| Crystal | Space group | System | Theory | Result |
|---|---|---|---|---|
| Li5Ag | Amm2 | - | ML-r2SCAN+rVV10 | K0 20.3 GPa |
| K6Rb2BiSb3Pt4 | Pnnm | K migration by the interstitial mechanism, charge: 1, path: the easiest | ML-r2SCAN+rVV10 on a learned potential's paths | barrier height for migration 0.25 eV |